ML estimates for real and hypothetical materials (not simulated directly):

- a-SiAlON (25.4 at.% Si, 11.9 at.% Al, 50.8 at.% O and 11.9 at.% N): ML-HSE06 hybrid DFT (remark: a learned potential made the glass) estimated bandgap energy with band tails included 4.90 eV
- a-Te-Se-Ga-Ge (25 at.% Se, 23 at.% Ga and 23 at.% Ge, balance Te): ML-HSE06 hybrid DFT (remark: a learned potential made the glass) estimated Eg excluding tail states 1.75 eV
- amorphous Si96Mg4 oxide: ML-HSE06 hybrid DFT (remark: a learned potential made the glass) estimated bandgap energy with band tails included 6.13 eV
- amorphous silicon aluminum tantalum oxide (Si0.49Al0.46Ta0.05O1.795): ML-r2SCAN meta-GGA (remark: a learned potential made the glass) estimated bandgap energy with band tails included 4.31 eV